ML-r²SCAN+rVV10 predicts that a-Zn0.68Zr0.24Ge0.08O1.32 (remark: a learned potential made the glass) has a density of 5.43 g/cm3. ML-r²SCAN+rVV10 predicts that a-In0.51Sn0.4Ga0.09O1.7 (remark: a learned potential made the glass) has an energy of formation ΔEf of -1.79 eV/atom. ML-r²SCAN with HSE06 band edges predicts that a TiCo3/6H-SiC(0001) stack (remark: this method failed a lab check) has a φBn of 1.12 eV. ML-PBEsol gives intermetallic NbNi2(110) surface (Immm, #71) a work function Φ of 4.74 eV. ML-HSE06+D3 gives NaHg2InSe4 (I-42m) a heat of formation of -0.56 eV/atom. ML-r²SCAN+rVV10 predicts that a neutral sulfur vacancy defect in SiS2 (Fdd2, #43) (sulfur chemical potential at its upper limit) has a defect formation enthalpy ΔHf of 2.23 eV. ML-r²SCAN+U gives TlSr2FeS5 (thallium strontium iron sulfide) (Cmc21, #36) a K0 of 41.8 GPa. ML-r2SCAN gives H13C6NO4(13-41) surface (R-3, #148) (from the bulk band edges) a valence band maximum below the vacuum level of 6.19 eV. ML-r2SCAN predicts that Lu2Si2RuO9 (P-1, #2) has a shear modulus of 71 GPa. an ML model of a learned potential predicts that a-Y0.48Ge0.28Sc0.24O1.64 has a density of 4.52 g/cm3. ML-r²SCAN+rVV10 with HSE06 band edges gives Au(100) on CuInTe2(110) (remark: this method failed a lab check) a φBn of 0.38 eV. ML-r2SCAN predicts that GaSnO(BO3) (Pnma, #62) (remark: without LO-TO splitting) has a maximum zone-center phonon frequency (no LO-TO splitting) of 1340 cm-1. ML-r²SCAN+rVV10 with HSE06 band edges predicts that a MgNb2O6(100)/cubic C(100) heterostructure has a barrier height for holes going from the film to the substrate of -0.91 eV. ML-r²SCAN+rVV10 predicts that Cd2PbS6Br6 (I-4, #82) has an estimated VBM–CBM gap of 2.47 eV. ML-HSE06 predicts that Li3AsOSe3(010) surface (Cmc21, #36) (from the bulk band edges) has a valence band maximum below the vacuum level of 6.28 eV. ML-r2SCAN gives Ag6Zn5Al (Cmmm) an estimated VBM–CBM gap of 0.00 eV. ML-r2SCAN predicts that Zn3SeS2 (Cc, #9) has an average lattice thermal conductivity κL at 300 K without isotope scattering (Boltzmann transport equation, r2SCAN) of 18.7 W/m-K. ML-r2SCAN gives an Os3Ru gate on amorphous HfO2 (remark: a learned potential made the glass; this method failed a lab check) an effective gate work function φm,eff of 4.38 eV. ML-r2SCAN predicts that a neutral beryllium vacancy defect in Li4Be3O5 (lithium beryllium oxide) (C2, #5) (beryllium chemical potential at its upper limit) has a defect formation enthalpy ΔHf of 7.69 eV. ML-r²SCAN+D3 gives a-As0.21Te0.45Se0.34 (remark: a learned potential made the glass) a per-atom formation energy of 0.07 eV/atom. ML-r2SCAN gives a neutral scandium vacancy defect in AlSc3O6 (aluminum scandium oxide) (P21/m, #11) (scandium chemical potential at its upper limit) a defect formation enthalpy ΔHf of 13.29 eV. ML-r2SCAN predicts that Y6ZrAl7Ge2 (yttrium zirconium aluminum germanide) (P2/m, #10) has a ħω_p of 2.55 eV. ML-DD-RSH-CAM gives a zirconium atom occupying an yttrium lattice site in YZn3N3 (yttrium zinc nitride) (P63/mmc, #194) (remark: further charges may be stable) a (+1/0) thermodynamic transition level above the valence band edge of 2.08 eV. ML-r²SCAN with HSE06 band edges predicts that a cobalt atom occupying a magnesium lattice site in 1:2 ordered perovskite Ba3MgNb2O9 (remark: further charges may be stable) has a (0/-1) thermodynamic transition level above the valence band edge of 3.69 eV.